Machine-learning estimates, not calculations

When the Mo_Be-V_O pair in wurtzite BeO is calculated with ML-predicted HSE06 (remark: shallow levels aren't counted), the +4/+2 level relative to the VBM is 1.73 eV.
When a nearest-neighbor pair of interstitial Li and a Se_O substitution in monoclinic HfO2 is calculated with estimated HSE06 (remark: shallow levels aren't counted), the transition level above valence band (+3/+1) is 1.67 eV.
We ran ML-estimated HSE06 on Re substituting for Mo immediately neighbouring a single Al atom replacing Mo in bulk 2H-MoS2 (remark: shallow levels aren't counted) and found that its thermodynamic charge transition level (0/-1) from the valence band is 0.05 eV.
We ran surrogate HSE06 on a Cd atom occupying a Zr site next to Ga substituting for Zr in monoclinic ZrO2 (remark: shallow levels aren't counted) and found that its 0/-1 ionization level above the VBM is 0.93 eV.
We ran ML-estimated HSE06 on H at a site normally held by Si as a nearest neighbour of one Zn atom in place of a host Si atom in diamond cubic Si (Fd-3m) (remark: shallow levels aren't counted) and found that its thermodynamic 0/-1 level above the valence band is 0.21 eV.
We ran surrogate HSE06 on the nearest-neighbour configuration of N at an interstitial site and an extra Be atom between lattice sites in bixbyite Y2O3 (remark: shallow levels aren't counted) and found that its position of the +3/+1 level above the VBM is 1.67 eV.
We ran ML-HSE06 on As at a Ti site next to a Sr atom occupying a Ti site in tetragonal SrTiO3 (remark: shallow levels aren't counted) and found that its position of the -1/-3 level above the VBM is 3.06 eV.
When Cl replacing a Si atom beside B on the C site in 4H-SiC is calculated with ML-predicted HSE06 (remark: shallow levels aren't counted), the +2/+1 level, VBM-referenced is 1.43 eV.
We ran ML-estimated HSE06 on Sn substituting for Zn in the first coordination shell of Sc on the Zn sublattice in InGaZnO4 (P2/m) (an ordered alloy) (remark: shallow levels aren't counted) and found that its ε(+2/+1) referenced to the valence band edge is 2.8 eV.
We ran surrogate HSE06 on the Ta_Al-N_i complex in wurtzite AlN (remark: shallow levels aren't counted) and found that its transition level above valence band (+2/+1) is 0.97 eV.
We ran ML-estimated HSE06 on a vacant Hf site and substitutional Re on the Zr site side by side in HfZrO4 (Pc) (an ordered alloy) (remark: shallow levels aren't counted) and found that its ε(-1/-2) referenced to the valence band edge is 3.28 eV.
We ran estimated HSE06 on the S_O-Te_O complex in alpha-quartz SiO2 (P3221) (remark: shallow levels aren't counted) and found that its transition level for +2/+1 relative to the VBM is 1.78 eV.
We ran estimated HSE06 on a single W atom replacing Sn and substitutional Sb on the Sn site side by side in rutile SnO2 (P42/mnm) (remark: shallow levels aren't counted) and found that its +2/+1 level, VBM-referenced is 2.38 eV.
We ran ML-HSE06 on a nearest-neighbor pair of a Li atom at an interstitial site and Fe on the Al site in B3 AlAs (remark: shallow levels aren't counted) and found that its E(+1/0) − E_VBM is 0.55 eV.
We ran surrogate HSE06 on the nearest-neighbour configuration of a single O vacancy and As substituting for In in bixbyite In2O3 (Ia-3) (remark: shallow levels aren't counted) and found that its transition level above valence band (+2/0) is 2.54 eV.
We ran surrogate HSE06 on Mn occupying one Ti site paired with Ca on the Ti sublattice at nearest-neighbour distance in anatase TiO2 (I41/amd) (remark: shallow levels aren't counted) and found that its transition level for +1/0 relative to the VBM is 1.14 eV.
We ran ML-estimated HSE06 on H at an interstitial site adjacent to a single Cl atom replacing Ge in germanium (remark: shallow levels aren't counted) and found that its transition level for +2/+1 relative to the VBM is 0.39 eV.
When a complex of arsenic in place of one aluminum atom and substitutional beryllium on the aluminum sublattice in α-Al2O3 is calculated with ML-HSE06 (remark: shallow levels aren't counted), the transition level above valence band (+3/+2) is 0.15 eV.
We ran ML-HSE06 on Re occupying one Ga site as a nearest neighbour of one Cl atom in place of a host O atom in β-Ga2O3 (remark: shallow levels aren't counted) and found that its ε(+3/+2) referenced to the valence band edge is 2 eV.
We ran ML-estimated HSE06 on a Fe atom at an interstitial site next to a Ni interstitial in zinc-blende GaP (remark: shallow levels aren't counted) and found that its E(+1/0) − E_VBM is 1.13 eV.
When Sc on Zr's site next to interstitial Cu in ZrSiO4 (I41/amd) is calculated with ML-predicted HSE06 (remark: shallow levels aren't counted), the +1/0 level, VBM-referenced is 2.74 eV.
When Hf on Zn's site next to W on Zn's site in zinc-blende ZnTe is calculated with ML-predicted HSE06 (remark: shallow levels aren't counted), the thermodynamic +3/+2 level above the valence band is 0.3 eV.
We ran estimated HSE06 on the Fe_Zn-Mg_Zn pair in wurtzite ZnO (remark: shallow levels aren't counted) and found that its +1/0 ionization level above the VBM is 1.82 eV.
When the Se_O-Cr_i pair in Si2N2O (Cmc21) is calculated with ML-HSE06 (remark: shallow levels aren't counted), the +2/+1 charge-state transition energy above the VBM is 1.29 eV.